Approximate values from a learned model for materials that may not exist:

C13H20O5 (space group P21), at 300 K by ML-r²SCAN => monoisotopic lattice thermal conductivity 1.21 W/(m·K)
AgCuIn2S4 (space group I-4) by ML-r²SCAN => r2SCAN-BTE orientationally averaged lattice thermal conductivity at 300 K in the isotopically pure limit 2.39 W/(m·K)
Be<sub>15</sub>Co<sub>2</sub>Ni<sub>2</sub>S<sub>22</sub> (space group P2<sub>1</sub>), temperature: 300 by ML-r²SCAN+rVV10 => r2SCAN-BTE orientationally averaged lattice thermal conductivity at 300 K in the isotopically pure limit 16.0 W/(m·K)
K<sub>2</sub>ZrGe<sub>2</sub>O<sub>7</sub> (space group P-1), calculated at 300 K by ML-r²SCAN => monoisotopic lattice thermal conductivity 1.93 W/(m·K)
Mn2Pb3O8 (space group C2/m), at 300 K by ML-r²SCAN+U => monoisotopic lattice thermal conductivity 4.0 W/(m·K)
Ca<sub>2</sub>Sn<sub>2</sub>Te<sub>4</sub>Pb<sub>3</sub> (space group P6<sub>3</sub>/m), temperature: 300 by ML-r²SCAN => r2SCAN-BTE orientationally averaged lattice thermal conductivity at 300 K in the isotopically pure limit 0.56 W/(m·K)
AgRhCl<sub>6</sub> (space group C2), calculated at 300 K by ML-r²SCAN+rVV10 => monoisotopic lattice thermal conductivity 1.33 W/(m·K)
AgInZrS<sub>4</sub> (space group Imma), calculated at 300 K by ML-r²SCAN => monoisotopic lattice thermal conductivity 1.47 W/(m·K)
EuF2 (space group Pnma), at 300 K by ML-r²SCAN+rVV10 => monoisotopic lattice thermal conductivity 2.18 W/(m·K)
beryllium sulphide (BeS) (space group P6<sub>3</sub>mc), calculated at 300 K by ML-r²SCAN => monoisotopic lattice thermal conductivity 141 W/(m·K)
CaMgTe<sub>2</sub> (space group R-3m), calculated at 300 K by ML-r²SCAN+rVV10 => monoisotopic lattice thermal conductivity 3.7 W/(m·K)
Ni<sub>3</sub>SnO<sub>5</sub> (space group P-1), temperature: 300 by ML-r²SCAN => r2SCAN-BTE orientationally averaged lattice thermal conductivity at 300 K in the isotopically pure limit 12.3 W/(m·K)
LuCuB5O10 (space group Ibam) by ML-r²SCAN => r2SCAN-BTE orientationally averaged lattice thermal conductivity at 300 K in the isotopically pure limit 5.0 W/(m·K)
Zn<sub>2</sub>Ge (space group Fm-3m) by ML-r²SCAN => r2SCAN-BTE orientationally averaged lattice thermal conductivity at 300 K in the isotopically pure limit 4.5 W/(m·K)
wurtzite-kesterite copper zinc tin sulfide by ML-r²SCAN => r2SCAN-BTE orientationally averaged lattice thermal conductivity at 300 K in the isotopically pure limit 8.4 W/(m·K)
BaGaGeH (space group R3), at 300 K by ML-r²SCAN => monoisotopic lattice thermal conductivity 5.7 W/(m·K)